Estimates, from a fitted model

ML-estimated band gap [eV]
CsS2: 2.6
As0.5Sb1.5Os: 0.37
SnSeO: 1.5
MnCd(GeN2)2: 2.2
Ba2La4H2O9: 4.8
La3V2MoCl3O11: 2.8
K1.8Na0.2ZrHF7: 8.2
Pt0.15Sn0.85O2: 3.1
RbYTe1.7W0.3O6 [Pnma]: 3.6
Cd12Si17(B4O29)2: 5.4
Na2Ir4Se4O19: 2.1
Cu0.21Ag0.21Bi2Se3: 0.64
GaBiTe3: 0.43
Y2RuN2O2: 0.8
ZnPbO3: 2.1
GaP0.85Sb0.15: 1.8
NbAgTe2O7 [Cmcm]: 3.1
LiMg3Ag2Sb3: 0.62
Y2Al2Se7: 2.0
Rb0.95Li0.05ScSe2O6: 5.1
Zn0.986Se0.755Sb0.2461Bi0.013: 1.4
Nd0.7Yb0.3AsO4: 3.9
tetragonal MgAg2SnS4 [I-4]: 2.2
LiTiAg3Te4: 1.4
Cs6Mn3Bi4Se9S21: 1.4
Mo0.6W0.4S0.62Se1.38: 1.7
Bi4MgSe7: 0.51
Bi0.54Sb1.46Te3 [R-3m]: 0.16
Rb0.6Cu5.4Ge6O24H12: 3.5
Cs0.4K0.6Sb: 0.69
Ga1.8Cu0.2Se2.85: 1.9
Ba2.8Sr0.2P2: 1.2